Estimated by a model fitted to DFT

{"compound": "cubic TiTc(100) covered by tetragonal Pt2Si(112)", "method": "ML-predicted r2SCAN+rVV10", "work of separation [J/m²]": 3.71}
{"compound": "rhombohedral BiFeO3(11-20) covered by hexagonal Zr(0001)", "method": "ML-predicted r2SCAN+rVV10", "remark": "this method failed a lab check: work of separation", "work of separation [J/m²]": 4.58}